Hf4ZrPb (C2/m, monoclinic) by ML-r2SCAN → interband ε2 (1.5 eV) 27.4